# Learned estimates of DFT results for real and hypothetical materials

crystal	symmetry	system	theory	remark	result
orthorhombic GeNi2	-	-	ML-r²SCAN	-	phonon-limited resistivity at 300 K 21 μΩ cm
C18H18Cl2O	P-1	-	ML-r2SCAN+rVV10	-	hole mass 10 m_e
As3Co2La5Sb4	No. 187	-	ML-r²SCAN	-	energy of formation -1.1 eV/atom
Ca3LaIr	C2/m	-	ML-r²SCAN	-	plasma frequency 2.1 eV
Pt(BrO3)2	P3	-	ML-r2SCAN+rVV10	-	predicted band gap 1.8 eV
Re(0001) on YAlO3(010) (orthorhombic perovskite structure)	-	-	ML-r2SCAN+rVV10 with HSE06 band edges	-	electron barrier 3.9 eV
ordered MgGeSb0.5As1.5	No. 187	-	ML-r²SCAN	-	predicted band gap 0.0 eV
HfGeO4	I41/amd	-	ML-r²SCAN	-	static permittivity 13
PdTiO4	I-4m2	-	ML-r²SCAN	-	mean lattice thermal conductivity with one isotope of each element at 300 K by the Boltzmann equation in r2SCAN 15 W/(m K)
interface of β-Ga0.5Al1.5O3 with β-In0.5Al0.5GaO3 (substrate: β-Ga2O3(010))	-	-	an ML model of a dielectric-dependent hybrid + spin-orbit coupling	this method failed a lab check	electron barrier from the first layer into the second -1.6 eV
Mg2Si2AsP3	C2	Al on Mg's site	ML-HSE	further charges may be stable	transition level above valence band (+1/0) 1.9 eV
K3Mn2S4	No. 15	-	ML-r2SCAN+rVV10	without LO-TO splitting	top optical phonon 344 cm-1
AgAsRuS4	No. 4	-	ML-r²SCAN	-	electronic permittivity by r2SCAN 11
PrOAl	Pnma	(001) surface	ML-r²SCAN	-	adsorption energy of H by r2SCAN -0.6 eV
monolayer Sb2Te3 on Re(10-10)	-	-	ML-r2SCAN+rVV10	-	unrelaxed work of separation 3.5 J/m²
a-W0.52Ti0.48O2.52	-	-	ML-r2SCAN with HSE06's shift	a learned potential made the glass; this method failed a lab check	predicted Tauc gap 4.0 eV
Sc6Al4B8C2Se	R-3m	-	ML-r²SCAN	-	energy of formation -0.8 eV/atom
H48OSi30	No. 1	-	ML-r2SCAN+rVV10	-	hole mass 6 m_e
KLuS2	No. 166	sulfur-site fluorine	ML-HSE	further charges may be stable	transition level above valence band (+1/0) 3.3 eV
amorphous Co0.91Hf0.09 alloy	-	-	ML-r²SCAN	a learned potential made the glass	formation energy 0.0 eV/atom
a-Sn0.44In0.24Mg0.22Zn0.1O1.56	-	-	ML-r²SCAN	a learned potential made the glass	static dielectric constant 14
interface of PbTiO3 with KNbO3 (substrate: LSAT(001))	-	-	an ML model of a dielectric-dependent hybrid + spin-orbit coupling	this method failed a lab check	electron barrier from the first layer into the second -0.6 eV
GeHfO8SeZn	No. 46	-	ML-r2SCAN+rVV10	-	energy of formation -1.9 eV/atom
MnCu12	Im-3	Cu and Mn on each other's sites, charge: 0	ML-r²SCAN	-	energy to exchange two nearby atoms 0.0 eV